Estimates, from a fitted model

# ML-estimated thermal conductivity κ [W/(m K)]
BiNiSeO is 2.9
PdTa2O6 is 7.0
SeBr3.4Cl0.6 is 0.60
EuSH5C4Br2O7 is 1.7
Nd4CoSe6O is 1.2
SnCl4 is 1.3
Fe3Ta4La3Ca3O22 is 2.3
Be0.12Zn0.88Se (No. 216) is 5.0
BiP (No. 160) is 7.2
CsCa0.1Ge0.9Br3 is 0.38
Ag2CaGeSe4 is 0.48
MoGaSn is 5.6
SmSbSe2O is 1.5
CdSrSi is 2.1
Li2MgS2O8 (C2/c) is 2.1
MgBiS3PbF (No. 129) is 0.9
Tl2LiI3 (No. 148) is 0.28
SrTl2ZrS4 is 0.9
ordered Mg2Sn0.75Si0.25 is 3.8
Ca0.97Mg0.03CO3 is 2.3
NdSbSe2O (No. 129) is 1.5
Cd2Si is 7.4
Sr4.62Nd0.38P3O12F is 1.6
AgCsI2 (No. 140) is 0.27
Cr0.95Fe0.05PbO4 (No. 14) is 1.6
Bi3Ca2C2BrO10 is 1.0
F8LuNa2Y is 3.4
MnLa6Se2 is 1.9
Eu2H3F is 3.5
Cd0.13Mn0.87Te is 1.6
Sr2Br2O is 1.5
MgBe2Sb2 (No. 164) is 5.8